About these data: all values are estimated by a machine-learned model of the named method and are neither calculated nor measured. Some random noise has been added.

Density functional theory with estimated HSE06 puts the capture energy (drop in energy on adding one neutral interstitial to the neutral cluster) for an interstitial Nb atom added to a single Sb3V defect in Ge at 1.8 eV.
We report the estimated HSE06 pairing energy (isolated neutral defects minus neutral pair, positive if bound) for a pair of adjacent defects in Ge comprising substitutional B and substitutional B as -0.6 eV.
Within estimated HSE06, the defect-pair binding energy (all species neutral, positive for attraction) for the nearest-neighbour configuration of Mg occupying one Ge site and the Na_i defect in Ge (Fd-3m) comes to about 1.7 eV.
Property: binding energy (separated minus paired, all defects neutral); system: one Ta atom in place of a host Ge atom and the Al_i defect side by side in SiGe, ordered as zinc blende (the real alloy is random); estimated HSE06 value: 1.3 eV.
The binding energy (cost of moving the two defects far apart, all species neutral) that estimated HSE06 assigns to a complex of the Cl_Ge substitutional defect and one Zn atom in place of a host Ge atom at nearest-neighbour separation in germanium is about 1.6 eV.
In this work, the trapping energy (energy released when the neutral cluster binds one more neutral interstitial) for a complex of one vacancy and three Al on adjoining lattice sites in silicon with Cu at an interstitial site attached at the estimated HSE06 level is 1.7 eV.
Note that the estimated HSE06 binding energy (drop in energy from two distant neutral defects to one neutral pair) for the 1NN complex of a single O interstitial with the O_Si substitutional defect in SiGe is 1.79 eV.
The total cluster binding energy obtained with estimated HSE06 for a vacancy whose nearest neighbours include one S and two Bi in germanium (remark: all defects neutral) is 5.43 eV.
Next is O at a site normally held by Si next to an interstitial Na atom in Si (Fd-3m) (remark: all defects neutral), where estimated HSE06 puts the pair binding energy at 1.64 eV.
In the estimated HSE06 description of N on a host lattice site and Hf occupying one Ge site in adjacent positions in the Ge lattice, the neutral-pair binding energy is 2.5 eV.
Checked the estimated HSE06 defect-pair binding energy (all species neutral, positive for attraction) for a complex of Y substituting for Ge and La occupying one Ge site at nearest-neighbour separation in germanium and got 2.1 eV.
If estimated HSE06 is used for a defect pair in silicon with an extra Cr atom between lattice sites next to Te on the Si sublattice (remark: all defects neutral), the resulting pair binding energy is 0.9 eV.
For the nearest-neighbour pair of one Cu atom in an interstitial position and the Au-on-Si substitution in SiGe (F-43m), the binding energy (drop in energy from two distant neutral defects to one neutral pair) at the estimated HSE06 level of theory is 1.3 eV.
We report the estimated HSE06 defect binding energy (pair and separate parts all uncharged, positive means bound) for La substituting for Ge and one Fe atom in an interstitial position in adjacent positions in the Ge (Fd-3m) lattice as about 2.2 eV.
Note on a defect pair in Ge (Fd-3m) with Bi on the Ge sublattice next to the Mo-on-Ge substitution: pair stabilization energy (energy saved by combining two neutral defects into a neutral complex) with estimated HSE06 is 0.8 eV.
